Estimated by a model fitted to DFT

According to ML-predicted HSE06, Ti(i) with charge +1 in Si2N2O (orthorhombic) has a migration barrier of 0.71 eV.

At the surrogate HSE06 level, the Be_Ge-Li_Ge complex in quartz-type GeO2 (remark: shallow levels aren't counted) shows a location of ε(-1/-2) above the valence band edge of 3.36 eV.

According to estimated HSE06, a single Nb atom replacing Zn as a nearest neighbour of a single F atom replacing O in wurtzite ZnO (space group P63mc) has a fixed-charge binding energy (q = +3) of -1.13 eV.

According to surrogate HSE06, a complex of a F_As substitution and substitutional Ga on the As sublattice in zinc-blende GaAs (space group F-43m) has a neutral-state association energy of 1.76 eV.

According to surrogate HSE06, a complex of a P atom occupying a Si site and a Co_i interstitial in 4H-SiC has a binding energy (positive if they attract) (P_Si(+1) + Co_i(+1) → P_Si–Co_i(+2)) of -0.53 eV.

At the ML-predicted HSE06 level, a nearest-neighbor pair of a nitrogen interstitial and aluminum substituting for hafnium in monoclinic HfO2 (space group P21/c) shows a binding energy (positive if they attract) (Al_Hf(-1) + N_i(+2) → Al_Hf–N_i(+1)) of 1.98 eV.

According to ML-predicted DFT-HSE06, a complex of a vanadium interstitial and N replacing O in theta-Al2O3 (remark: shallow levels aren't counted) has a (2+/+) defect level above the top of the valence band of 1.12 eV.

According to estimated HSE06, the N_O-N_i pair in α-quartz SiO2 (space group P3221) has a defect-pair binding energy for N_O(0) + N_i(0) → N_O–N_i(0) of 2.66 eV.